We used a machine-learned model to estimate what the named method would give for every value below; these are not calculations or measurements. Some random noise has been added.

Checked the estimated DFT-r2SCAN relaxed separation work for the Tl(0001)/PtCoO₂(11-20) boundary decorated with fluorine at a dose of 1.2e15 cm^-2 (remark: not checked against measurements) and got 1.0 J/m^2.
The short answer is that the estimated DFT-HSE06 E_bind (positive = bound) for neutral defects for Cd on Ge's site next to Mg on Ge's site in zinc-blende SiGe (F-43m, an ordered alloy) is 0.7 eV.
As for the Znᵢ–F(O) complex in ZnO, the pairing energy (isolated defects minus complex) for neutral defects with estimated DFT-HSE06 comes out at -0.7 eV.
The work of adhesion (energy per area to part the interface into relaxed surfaces, leaving the impurity where the energy is lower) that estimated DFT-r2SCAN assigns to the Ir(111)/rock salt-type TaN(001) stack with 4.2 atoms of carbon per square nanometre between the layers (remark: not checked against measurements) is 3.2 J/m^2.
